Values estimated by a neural network for materials that may not exist (not first-principles results):

TiRe(111) [Pm-3m] on a Bi(0001) [R-3m] substrate | ML-r2SCAN+rVV10 | junction contact potential 0.23 eV